# Neural-network predictions

the marcasite-type NiSb2(010)/trigonal MgCl2(0001) interface was studied in ML-r²SCAN+rVV10 (remark: this method failed a lab check), where its work of separation (WoS) equals 0.21 J/m². monoclinic Ba3 Cr1 O9 Zr2 (C2/m) was studied in ML-r²SCAN+U and HSE06, where its clamped-ion dielectric permittivity ε(∞) equals 4.89. rhombohedral Cu1 Ga4 Ir2 Sr1 (R-3m) was studied in ML-r²SCAN, where its plasma energy ħω_p equals 4.84 eV. Within ML-r²SCAN, N and P on each other's sites in N13P2 (R-3m) (charge: 0) is found to have a formation energy of a close antisite pair of 3.18 eV. monoclinic C2 Gd1 N4 Na1 (P2_1/m) was studied in ML-r²SCAN, where its ΔEf equals -0.81 eV/atom. the trigonal ZrS2(0001)/orthorhombic Cd2GeAs4(100) heterojunction was studied in ML-r²SCAN+rVV10 with HSE06 band edges, where its VBO (ZrS2 − Cd2GeAs4) equals -1.14 eV. Within ML-r²SCAN, YRuBN (P4/nmm) is found to have a ρ(300 K) of 26.1 μΩ cm. non-crystalline Se48Ge23As18Te11 was studied in ML-r²SCAN (remark: a learned potential made the glass), where its εs equals 11.5. Within ML-r²SCAN+rVV10, the hexagonal Co(10-11)/rhombohedral RbIO3(11-20) interface (remark: this method failed a lab check) is found to have a work of separation (WoS) of 1.54 J/m². Within ML-r²SCAN, the amorphous SiO2/HfO2 interface modified by an oxide layer of 75 at.% Ta and 25 at.% Pm on a cation basis (remark: a learned potential made the glass; this method failed a lab check; the HfO2 is largely crystalline) is found to have a Vth change of -0.214 V. trigonal Al1 Cu1 Er2 Ni1 (P3) was studied in ML-r²SCAN+rVV10, where its ΔEf equals -0.46 eV/atom. Within ML-r²SCAN+rVV10, Sr5YAs2 (I4mm) is found to have an estimated band gap of 0.00 eV.